ML estimates for real and hypothetical materials

Formula & Theory & Remark & EF − Ev at the interface [eV] \\
\hline
Rh2P/GaAs(110) Schottky junction & ML-r2SCAN with HSE06 band edges & this method failed a lab check & 0.6 \\
Ti3Sb/SiGe(100) Schottky junction & ML-r2SCAN with HSE06 band edges & this method failed a lab check & 0.5 \\
Ag3Sn/CdSe(000-1) Schottky junction & ML-r2SCAN with HSE06 band edges & this method failed a lab check & 1.2 \\
RhTe2/AlGaAs2(110) Schottky junction & ML-r2SCAN with HSE06 band edges & this method failed a lab check & 0.7 \\
Au5Sn/ZnSe(110) Schottky junction & ML-r2SCAN with HSE06 band edges & this method failed a lab check & 1.2 \\
Y5Sn3/BP(001) Schottky junction & ML-r2SCAN with HSE06 band edges & this method failed a lab check & 1.2 \\
Ta3B4 on InAlAs2(001) & ML-r2SCAN with HSE06 band edges & this method failed a lab check & 0.8 \\
LaGa2/AlGaN2(000-1) Schottky junction & ML-r2SCAN with HSE06 band edges & this method failed a lab check & 2.0 \\